Estimates, from a fitted model

Columns: ML-estimated bulk modulus [GPa]; ML-estimated enthalpy of formation [eV/atom]; ML-estimated thermal conductivity λ [W m⁻¹ K⁻¹]; ML-estimated highest phonon frequency [cm⁻¹]; ML-estimated volume per atom [Å³]
WC6O6 = 18.6 -0.76 5.3 2169 15.96
Cu6In5 = 85 -0.06 65 221 17.14
La0.75Y0.25PO4 = 122 -3.40 3.65 1085 12.69
MgSb4Ru = 76 -0.26 2.20 259 23.3
LiZnH3 = 31.9 -0.19 3.42 1524 8.87
C7F5 = 9.8 -0.66 2.99 1905 12.35
CrCoPt = 206 -0.14 21.6 245 13.02
Er2MgTe2S2O14 (P-1) = 57 -2.24 1.45 1126 13.37
Ba2SiNi3 = 52 -0.36 6.2 352 22.2
Se2Ir2 (Immm) = 151 -0.17 18.7 219 17.06
KSHfN = 87 -1.65 4.09 557 18.51
Rb2PdSe2 = 31.1 -1.01 1.35 225 29.4
Nb2S5 = 46.4 -0.98 3.04 489 20.0
ZnTi0.4Ge1.6O5 = 132 -2.09 3.32 906 12.07
Mn2Tl2S7 = 31.5 -0.49 1.23 434 22.8
NaCaF3 = 57 -3.72 3.66 416 13.81
AsTe2 = 34.3 -0.01 7.8 189 28.6
Si0.98Al0.02O1.984H0.019 = 57 -3.11 5.9 1247 13.15
Rb3BiH6Se6 = 14.1 -0.53 0.65 1826 24.0
LiCr0.06Mn1.94O4 = 118 -2.07 3.75 661 10.09
Te2PdCl6 = 17.6 -0.57 1.31 352 27.3
CsGaMo2O8 = 26.9 -2.11 2.20 984 18.23
TiGaFeCo = 191 -0.44 13.4 291 12.36
NaRhS2 = 74 -0.87 4.71 338 17.69
Zn0.4Fe0.6O = 150 -1.60 4.50 534 10.64
Na2CoO3 = 46.7 -1.44 3.30 713 13.14
Si2B2PbO8 = 86 -2.66 3.24 1236 11.06
Mn2BiTiO6 = 123 -2.24 1.83 702 11.67
Ba0.9Ca0.1 = 9.9 -0.04 8.6 106 60.9
FeAsP = 138 -0.40 13.1 455 14.00
NiGa2 (Fm-3m) = 115 -0.34 75 213 14.90
Rb5V3S16O3 = 15.0 -1.05 0.89 837 25.1